Surrogate-model predictions for real and hypothetical materials.

Nb<sub>5</sub>Rh<sub>6</sub>As (Cmmm, no. 65) was studied in ML-DFT-r2SCAN, where its predicted band-gap energy equals 0.00 eV.
Within ML-r2SCAN+rVV10, NiCrO(AsO<sub>4</sub>) (P2<sub>1</sub>/c, no. 14) is found to have a predicted band-gap energy of 1.69 eV.